compound & space group & theory & K0 [GPa] \\
\hline
Cr3MnPt12 & P4/mmm & ML-r2SCAN & 236 \\
Ti2Mg & P63/mmc & ML-PBEsol & 86 \\
CaGdMn5W2O14 & P2_1/m, monoclinic & ML-r2SCAN+U & 149 \\
Rb2NaLaH6 & Fm-3m, cubic & ML-r2SCAN+rVV10 & 20.0 \\
PbCrPaO6 & P312, trigonal & ML-r2SCAN & 170 \\
Sc3C2 & R-3m, rhombohedral & ML-r2SCAN+rVV10 & 84 \\
ordered Zn0.125Cd0.875Te0.875S0.125 & P-1, triclinic & ML-r2SCAN+rVV10 & 43.7 \\
NiBBi & P4/nmm, tetragonal & ML-r2SCAN & 50.7 \\